1. Ac2CoSiNi6O13 [R-3, no. 148]: ML-HSE06 hybrid DFT estimated band gap 2.4 eV
2. Ta6Ni5Pd10Au3 [C2]: ML-r2SCAN meta-GGA formation energy -0.3 eV per atom
3. LaCrAs2 [R-3m, no. 166], single Cr ↔ La site swap, charge: 0: ML-r2SCAN meta-GGA energy to exchange two nearby atoms 3.6 eV
4. In3AlO6 [Pna21, no. 33], single Al ↔ In site swap, charge: 0: ML-r2SCAN meta-GGA energy to exchange two nearby atoms 0.9 eV
5. Cs2RbAlF6 [Amm2, no. 38], (001) face, from the bulk band edges: ML-HSE06 hybrid DFT ionization energy 7.1 eV
6. CoAl(110)/ZnO(11−20) (wurtzite structure): ML-r2SCAN+rVV10 (remark: this method failed a lab check) work of separation 1.8 J/m²
7. Be3Ga2Si3As8 [P-4, no. 81]: ML-HSE06 hybrid DFT estimated band gap 1.6 eV
8. glassy aluminum-copper-boron (74 at.% Al, 12 at.% Cu and 14 at.% B): ML-r2SCAN meta-GGA (remark: a learned potential made the glass) formation energy 0.1 eV/atom
9. Na2Ca3Tb2P2O12 [C2/c]: ML-r2SCAN meta-GGA static dielectric constant 14
10. Ca3SnN3 [R-3, no. 148], (3-2-12) face: ML-r2SCAN meta-GGA ionization energy 3.1 eV
11. silicon-antimony-tellurium-selenium glass (58 at.% Si, 8 at.% Sb, 11 at.% Te and 23 at.% Se): ML-r2SCAN+D3 (remark: a learned potential made the glass) formation energy -0.1 eV/atom
12. β-(InxGa1−x)2O3 (x = 0.125)/β-(AlxGa1−x)2O3 (x = 0.375) heterojunction grown on β-Al1.25Ga0.75O3(001): an ML model of a dielectric-dependent hybrid + SOC (remark: this method failed a lab check) electron barrier from the first layer into the second 1.0 eV
13. H34C25N2O3 [P1]: ML-r2SCAN+rVV10 electron effective mass 10 electron masses
14. Cu host with Tl solute at T = 750 K: ML-r2SCAN meta-GGA free energy of segregation to grain boundaries -0.7 eV
15. Ge2Sb2Te5(0001) on Sr2In2O5(100), fit 2: ML-r2SCAN+rVV10 (remark: this method failed a lab check) work of separation 1.0 J/m²
16. KNbxSb1−xO3 (x = 0.5)/BaHfxTi1−xO3 (x = 0.75) heterojunction grown on SrZrO3(001): an ML model of a dielectric-dependent hybrid + SOC (remark: this method failed a lab check) electron barrier from the first layer into the second 0.5 eV
17. Ni(001) on MgB2(10−11) (aluminium diboride structure): ML-r2SCAN+rVV10 (remark: this method failed a lab check) work of separation 3.8 J/m²
18. PtTe2(0001) on ScCoSb(100) (F-43m): ML-r2SCAN+rVV10 (remark: this method failed a lab check) work of separation 1.5 J/m²
19. Ta3Au/Ga2AsSb(110) Schottky junction: ML-r2SCAN with HSE06 band edges (remark: this method failed a lab check) electron barrier 0.1 eV
20. Ni3(VO4)2 [Cmce, no. 64], 300 K: ML-r2SCAN+U isotopically pure lattice thermal conductivity 13 W/(m K)
21. NdZn(100)/rhombohedral LaAlO3(11-20) interface: ML-r2SCAN+rVV10 with HSE06 band edges (remark: this method failed a lab check; 4f levels left out) electron barrier 0.9 eV
22. ReSi on amorphous SiO2: ML-r2SCAN meta-GGA (remark: a learned potential made the glass; this method failed a lab check) effective work function 4.3 eV
23. B2O3 [Cmc21], interstitial H, in the growth that favours it most: ML-r2SCAN with HSE06 band edges (remark: further charges may be stable) formation energy with Fermi level in mid gap 2.7 eV
24. Pb4SnF10 [R-3m, no. 166]: ML-r2SCANh (remark: without LO-TO splitting) highest zone-center phonon 387 cm⁻¹
25. amorphous Si19Te81: ML-r2SCAN+D3 (remark: a learned potential made the glass) formation energy 0.1 eV/atom
26. (SF3)(LaF4) [I222, no. 23], (110) face: ML-r2SCAN+rVV10 ionization energy 8.8 eV
27. Gd3EuO6 [R-3, no. 148]: ML-HSE06 hybrid DFT estimated band gap 4.0 eV
28. C4H10NO5P [P-1, no. 2]: ML-r2SCAN meta-GGA static dielectric constant 4.2
29. Na4Ge2Se5 [P-1, no. 2], P replacing Ge, under the most favorable growth conditions for the defect: ML-r2SCAN with HSE06 band edges (remark: further charges may be stable) formation energy with Fermi level in mid gap 0.7 eV
30. AgMg(110)/ZnO(10−10) (wurtzite structure): ML-r2SCAN+rVV10 (remark: this method failed a lab check) work of separation 1.6 J/m²
31. CuTlTe2 [I-42d, no. 122], Mg replacing Tl, under the most favorable growth conditions for the defect: ML-r2SCAN with HSE06 band edges (remark: further charges may be stable) formation energy with Fermi level in mid gap 0.2 eV
32. La20Al20O60 glass: ML-r2SCAN+rVV10 (remark: a learned potential made the glass) density 5.0 g/cm³